1. RbErMgBr<sub>6</sub> [P-1]: ML-r2SCAN+rVV10 shifted to the HSE06 gap efficiency of an ideal solar cell 0.5 μm thick by direct absorption 0.0 %